Estimated by a model fitted to DFT

orthorhombic Pt2Ge3(001) on a tetragonal FePd(101) substrate was studied in ML-predicted r2SCAN+rVV10, where its work of separation equals 2.64 J/m².
Within ML-predicted r2SCAN+rVV10, body-centered cubic W(110) on a cubic Li2Te(110) substrate (remark: this method failed a lab check: work of separation) is found to have a work of separation of 1.39 J/m².
Fm-3m Na2Se(111) on F-43m ZnSe(111)A was studied in ML-predicted r2SCAN+rVV10, where its work of separation equals 0.52 J/m².
cubic ScPt3(100) on an orthorhombic CdP2(100) substrate was studied in ML-predicted r2SCAN+rVV10 (remark: this method failed a lab check: work of separation), where its work of separation equals 2.09 J/m².
cubic ScPd3(111) on a hexagonal Nb2AlC(0001) substrate was studied in ML-predicted r2SCAN+rVV10, where its work of separation equals 4.44 J/m².
Within ML-predicted r2SCAN+rVV10, cubic LiZn(110) on a tetragonal SrGa4(112) substrate is found to have a work of separation of 1.63 J/m².
inverse perovskite Ti3AlN(110) on an orthorhombic Cr3C2(101) substrate was studied in ML-predicted r2SCAN+rVV10, where its work of separation equals 6.05 J/m².
cubic BaNbO3(100) on a CsCl-type HoMg(100) substrate was studied in ML-predicted r2SCAN+rVV10, where its work of separation equals 2.8 J/m².
cubic LaAlO3(110) on a rhombohedral InF3(01-12) substrate was studied in ML-predicted r2SCAN+rVV10, where its work of separation equals 2.13 J/m².
orthorhombic RuAs2(001) on a β-Zr2N2S(0001) substrate was studied in ML-predicted r2SCAN+rVV10, where its work of separation equals 1.58 J/m².
CaF2-type NiSi2(110) on a hexagonal TaB2(0001) substrate was studied in ML-predicted r2SCAN+rVV10, where its work of separation equals 4.07 J/m².
Fd-3m YRh2(110) on P2/c GdTaO4(010) was studied in ML-predicted r2SCAN+rVV10 (remark: this method failed a lab check: work of separation), where its work of separation equals 1.58 J/m².
Within ML-predicted r2SCAN+rVV10, Pnma Ir3Si4(100) on Pm-3m CuAu3(100) is found to have a work of separation of 2.92 J/m².
hexagonal CdSe(11-20) on a NaCl-type NdN(100) substrate was studied in ML-predicted r2SCAN+rVV10, where its work of separation equals 0.72 J/m².
Within ML-predicted r2SCAN+rVV10, cubic ZrRu(110) on a cubic perovskite RbCaF3(100) substrate (remark: this method failed a lab check: work of separation) is found to have a work of separation of 1.24 J/m².
B3 AlSb(100) on a tetragonal BiOI(001) substrate was studied in ML-predicted r2SCAN+rVV10, where its work of separation equals 0.26 J/m².
orthorhombic Ru5Si3(010) on a body-centered cubic Li(110) substrate was studied in ML-predicted r2SCAN+rVV10, where its work of separation equals 2.57 J/m².
the Pt3Sn(111)/B-terminated MgB2(0001) (aluminium diboride structure) interface was studied in ML-predicted r2SCAN+rVV10 (remark: this method has passed no lab check, and failed one on pairs that react), where its work of separation equals 3.42 J/m².
the Ir(111)/RhSi(001) (FeSi structure) interface was studied in ML-predicted r2SCAN+rVV10 (remark: this method has passed no lab check, and failed one on pairs that react), where its work of separation equals 3.67 J/m².
Within ML-predicted r2SCAN+rVV10, hexagonal YSi2(10-11) on an orthorhombic LaRh(010) substrate is found to have a work of separation of 1.67 J/m².
monoclinic TaAs2(20-1) on a hexagonal SrCuAs(10-12) substrate was studied in ML-predicted r2SCAN+rVV10 (remark: this method failed a lab check: work of separation), where its work of separation equals 1.54 J/m².
Within ML-predicted r2SCAN+rVV10, face-centered cubic Rh(111) on an orthorhombic BaCl2(001) substrate (remark: this method failed a lab check: work of separation) is found to have a work of separation of 0.71 J/m².
tetragonal WSi2(101) on a cubic Yb(111) substrate was studied in ML-predicted r2SCAN+rVV10, where its work of separation equals 2.7 J/m².
Within ML-predicted r2SCAN+rVV10, tetragonal MgSiAs2(110) on a hexagonal MnTe(10-10) substrate is found to have a work of separation of 0.56 J/m².
hexagonal MoP(0001) on a body-centered cubic Ta(100) substrate was studied in ML-predicted r2SCAN+rVV10, where its work of separation equals 5.08 J/m².
zircon-type HfSiO4(100) on a trigonal Mg3Sb2(0001) substrate was studied in ML-predicted r2SCAN+rVV10, where its work of separation equals 0.83 J/m².
cubic BP(110) on a rhombohedral Ba2PCl(10-14) substrate was studied in ML-predicted r2SCAN+rVV10, where its work of separation equals 0.93 J/m².
Pm-3n Nb3Sn(111) on I4/mmm TiAl3(101) was studied in ML-predicted r2SCAN+rVV10, where its work of separation equals 3.54 J/m².
Within ML-predicted r2SCAN+rVV10, rhombohedral SrSn2As2(0001) on a hexagonal ZnS(10-10) [4H polytype] substrate (remark: this method failed a lab check: work of separation) is found to have a work of separation of 0.37 J/m².
Within ML-predicted r2SCAN+rVV10, Pm-3m PdCu3(111) on P4/mmm TaRu(101) is found to have a work of separation of 4.34 J/m².
Within ML-predicted r2SCAN+rVV10, tetragonal MnO2(100) on a cubic CsH(100) substrate is found to have a work of separation of 0.94 J/m².
Within ML-predicted r2SCAN+rVV10, I41/amd LuVO4(100) on P-3m1 La2O2Se(0001) is found to have a work of separation of 0.98 J/m².